# Estimates from a network trained on simulations for materials that may not exist (not calculations)

Calculations on BaYCu3Hg2S6 (P1) with ML-r2SCAN, quasi-harmonic to first order yield an αV/3 at 300 K (r2SCAN) of 14 10⁻⁶/K.
With ML-r2SCAN, quasi-harmonic to first order, we obtain for YAu₂ZnAl (I-4m2, no. 119) an αV/3 at 300 K (r2SCAN) of 14 10⁻⁶/K.
Calculations on Mg7Be24CdTe32 (P41) with ML-r2SCAN yield a direction-averaged coefficient of linear thermal expansion (CLTE) at 300 K of 8 10⁻⁶/K.
Calculations on PtHg₃ (Cmmm, no. 65) with ML-r2SCAN yield a direction-averaged coefficient of linear thermal expansion (CLTE) at 300 K of 21 10⁻⁶/K.
Calculations on Mn3CuPd6Ru3 (Pmmm) with ML-r2SCAN yield a direction-averaged coefficient of linear thermal expansion (CLTE) at 300 K of 12 10⁻⁶/K.
Calculations on La₆Ga₂C (Fm-3m, no. 225) with ML-r2SCAN, quasi-harmonic to first order yield an αV/3 at 300 K (r2SCAN) of 11 10⁻⁶/K.
Calculations on Ba3SrSc2Ta2O12 (Fm-3m) with ML-r2SCAN yield a direction-averaged coefficient of linear thermal expansion (CLTE) at 300 K of 8 10⁻⁶/K.
Calculations on As (R-3m, no. 166) with ML-r2SCAN+rVV10 yield a direction-averaged coefficient of linear thermal expansion (CLTE) at 300 K of 13 10⁻⁶/K.
Calculations on Ga₃Ta₂N₆ (I4/mmm, no. 139) with ML-r2SCAN yield a direction-averaged coefficient of linear thermal expansion (CLTE) at 300 K of 8 10⁻⁶/K.
With ML-r2SCAN, quasi-harmonic to first order, we obtain for TaMn9Zn4N6 (R3m) an αV/3 at 300 K (r2SCAN) of 12 10⁻⁶/K.
Calculations on ordered TiGe₀.₁₂₅Si₀.₈₇₅ (P-1, no. 2) with ML-r2SCAN, quasi-harmonic to first order yield an αV/3 at 300 K (r2SCAN) of 8 10⁻⁶/K.
Calculations on HfMoO₄ (I4₁/amd, no. 141) with ML-r2SCAN, quasi-harmonic to first order yield an αV/3 at 300 K (r2SCAN) of 7 10⁻⁶/K.
Calculations on Ga₇BN₈ (Cm, no. 8) with ML-r2SCAN, quasi-harmonic to first order yield an αV/3 at 300 K (r2SCAN) of 4 10⁻⁶/K.
Calculations on MoS₃ (R-3c, no. 167) with ML-r2SCAN yield a direction-averaged coefficient of linear thermal expansion (CLTE) at 300 K of 10 10⁻⁶/K.
With ML-r2SCAN, quasi-harmonic to first order, we obtain for ZnNi₃ (I4/mmm, no. 139) an αV/3 at 300 K (r2SCAN) of 12 10⁻⁶/K.
With ML-r2SCAN, we obtain for TiN (Cccm, no. 66) a direction-averaged coefficient of linear thermal expansion (CLTE) at 300 K of 7 10⁻⁶/K.
Calculations on MgTe₉Sn₂ (P-4m2, no. 115) with ML-r2SCAN, quasi-harmonic to first order yield an αV/3 at 300 K (r2SCAN) of 17 10⁻⁶/K.
With ML-r2SCAN, we obtain for Ca3TeS6 (P21/c) a direction-averaged coefficient of linear thermal expansion (CLTE) at 300 K of 15 10⁻⁶/K.
Calculations on Nb3Se (P42/n) with ML-r2SCAN, quasi-harmonic to first order yield an αV/3 at 300 K (r2SCAN) of 8 10⁻⁶/K.
Calculations on PaFeC₂ (P4/nmm, no. 129) with ML-r2SCAN, quasi-harmonic to first order yield an αV/3 at 300 K (r2SCAN) of 8 10⁻⁶/K.
Calculations on HfRhSi (Pnma) with ML-r2SCAN, quasi-harmonic to first order yield an αV/3 at 300 K (r2SCAN) of 8 10⁻⁶/K.
With ML-r2SCAN, we obtain for BeB₂C₄ (Cm, no. 8) a direction-averaged coefficient of linear thermal expansion (CLTE) at 300 K of 3 10⁻⁶/K.
Calculations on ZrSnSiO₆ (Cccm, no. 66) with ML-r2SCAN, quasi-harmonic to first order yield an αV/3 at 300 K (r2SCAN) of 4 10⁻⁶/K.
With ML-r2SCAN, we obtain for LiCa₂Si (Fm-3m, no. 225) a direction-averaged coefficient of linear thermal expansion (CLTE) at 300 K of 22 10⁻⁶/K.